ML estimates (not simulated directly).

| compound | theory | grain-boundary segregation free energy ΔG_seg [eV] |
|---|---|---|
| Br solute in Ag at 500 K | ML-r²SCAN | -0.55 |
| Sr solute in Ru at 550 K | ML-r²SCAN | -1.68 |